Estimates, from a fitted model

Columns: ML-estimated Debye temperature Θ_D [K]; ML-estimated coefficient of thermal conductivity [W/(m K)]; ML-estimated volume per atom [Å^3]; ML-estimated enthalpy of formation [eV atom⁻¹]
AsHf2Sn 244 13.7 20.5 -0.80
NdMo6Sc8 263 9.5 20.8 -0.08
PdSi13 523 19.0 17.47 -0.07
Ga2AuBi 164 13.6 23.2 -0.12
Fe0.962Co0.038Si 676 8.3 11.23 -0.39
Au0.09Pd0.91Te2 207 15.8 24.1 -0.29
AlNb5Sb2 352 12.5 18.24 -0.41
Cr19Ga19Co19Cu9Au34 242 11.9 14.45 -0.10
BrCuZrTe3 166 1.08 28.3 -0.76
Co2La 212 11.4 16.89 -0.10
scandium dioxide 685 11.3 10.66 -3.31
Pr3Pt2 148 4.25 26.1 -0.95
Au0.13Pt0.87Sb2 253 2.91 23.0 -0.43
CoSi2P3 576 10.7 16.38 -0.36
Sr2Al2Sb2OBr2 194 1.20 27.5 -1.68
K2Pd 148 3.94 36.3 -0.04
Cd2Sn 176 37.8 25.5 -0.01
La0.7Nd0.3AlGe (I41md) 397 2.12 22.5 -0.74
Ba2CuTe0.63W0.37O6 354 1.92 13.70 -2.28
SrAg0.4Cu0.6Sb 255 2.14 26.8 -0.75
Au0.7Nb0.3 250 41.7 16.81 -0.16
K2BiPWS8 186 0.71 25.7 -0.75
CuSbPbS1.84Se1.16 (Pmn21) 197 0.55 23.9 -0.37
GdPtGe2 263 12.0 19.34 -0.89